Machine-learning estimates, not calculations

Within estimated HSE06, As on Al's site next to As on N's site in wurtzite AlN (P63mc) (remark: shallow levels aren't counted) is found to have a transition level above valence band (+2/+1) of 3.03 eV.

Re on Zn's site next to Si on Ga's site in InGaZnO4 (P2/m) (an ordered alloy) was studied in ML-HSE06 (remark: shallow levels aren't counted), where its transition level above valence band (+4/+3) equals 1.43 eV.

Within ML-predicted HSE06, Cl on O's site next to Nb on Al's site in alpha-Al2O3 (R-3c) (remark: shallow levels aren't counted) is found to have a transition level above valence band (+1/0) of 6.39 eV.

Within ML-predicted HSE06, the Ni–Ge complex (Ni(i)–Ge(Zr)) in monoclinic zirconium oxide (remark: shallow levels aren't counted) is found to have a transition level above valence band (0/-2) of 3.81 eV.

The Na–Cu complex (Na(i)–Cu(i)) in 4H-carborundum was studied in estimated HSE06 (remark: shallow levels aren't counted), where its transition level above valence band (+2/0) equals 2.12 eV.

Within surrogate HSE06, the Ni–Al complex (Ni(i)–Al(Hf)) in polar orthorhombic hafnium dioxide (Pca2_1) (remark: shallow levels aren't counted) is found to have a transition level above valence band (+2/+1) of 1.63 eV.

Within surrogate HSE06, Li on B's site next to Si on B's site in h-BN (P63/mmc) (remark: shallow levels aren't counted) is found to have a transition level above valence band (0/-1) of 1.87 eV.

Within ML-HSE06, the vacancy–Ta complex (V(Ga)–Ta(Ga)) in hexagonal gallium(III) nitride (remark: shallow levels aren't counted) is found to have a transition level above valence band (0/-1) of 1.52 eV.

The Cu–Te complex (Cu(i)–Te(O)) in alpha-quartz silicon dioxide was studied in ML-estimated HSE06 (remark: shallow levels aren't counted), where its transition level above valence band (+3/+2) equals 0.31 eV.